Within ML-PBEsol, Cu₆GeZn in P6̄m2 is found to have a phonon-limited resistivity at 300 K of 7 μΩ cm. Within ML-r2SCAN, Rh4SbW3 in P-6m2 is found to have a bulk modulus of 274 GPa. Within ML-r2SCAN with HSE06's shift, melt-quenched amorphous Ge₂₁Sb₅₆Te₂₃ (at.%) (remark: a learned potential made the glass; this method failed a lab check) is found to have an estimated Tauc gap of 0.3 eV. Within ML-r2SCAN+rVV10 with HSE06 band edges, the FeAs₂(010)/MgIn₂S₄(100) heterojunction is found to have a valence offset (film less substrate) of 1.2 eV. melt-quenched amorphous Ge₇As₁₁Sb₁₄S₆₈ (at.%) was studied in ML-r2SCAN+D3 (remark: a learned potential made the glass), where its estimated gap without tail states equals 2.0 eV. Within an ML model of a learned potential, melt-quenched amorphous (SiO₂)₀.₅₉₇(La₂O₃)₀.₂₉₉(MgO)₀.₁₀₄ is found to have a density of 4.5 g/cm³. Within ML-r2SCAN, AlGe₈MgNi₄Tc₂ in P3̄ is found to have a plasma frequency of 2.5 eV. the interface between Sb(0001) and rock salt-type LiCl(110) was studied in ML-r2SCAN+rVV10 with HSE06 band edges, where its electron barrier equals 4.3 eV.